| Compound | Space group | Case | Theory | Remark | Result |
|---|---|---|---|---|---|
| tetragonal samarium vanadate | I41/amd | - | ML-r2SCAN+U | 4f levels left out | predicted bandgap 3.42 eV |
| Mg | Fm-3m | dilute As solute | ML-r²SCAN | - | dissolution energy from the elemental solute -0.75 eV |
| amorphous SiO2/HfO2 stack with an oxide layer whose cations are 75% thorium and 25% indium | - | - | ML-r²SCAN | a learned potential made the glass; this method failed a lab check; the HfO2 is largely crystalline | shift in threshold voltage -0.303 V |
| non-crystalline Ta0.46Si0.32Y0.22O1.06N0.707 | - | - | an ML model of a learned potential | - | density ρ 6.05 g/cm3 |
| monoclinic KLiTlBi intermetallic | C2/m | - | ML-r2SCAN+rVV10 | - | compression modulus 19.2 GPa |
| orthorhombic In2Nb13Si4Ge2 | Immm | - | ML-r²SCAN | - | shear modulus μ 97 GPa |
| rhombohedral Ca3Li6PdB2 (calcium lithium palladium boride) | R-3m | - | ML-r²SCAN | - | compression modulus 26.2 GPa |
| AlInAs2(001) [zincblende (100)] deposited on Ge(110), coincidence cell 4 | - | - | ML-r2SCAN+rVV10 with HSE06 band edges | - | valence band offset ΔE_v (positive if lower in Ge) -0.80 eV |